These calculated values have been blurred a little, so none is exact

According to approximate HSE06, a nearest-neighbor pair of a Mg_Hf substitution and C replacing an O atom in monoclinic HfO2 has a defect-pair binding energy for C_O(+2) + Mg_Hf(-2) → C_O–Mg_Hf(0) of 1.84 eV.
According to approximate HSE06, a single P atom replacing N directly beside a single In atom replacing Ga in wurtzite GaN has a transition level above valence band (+2/+1) of 0.15 eV.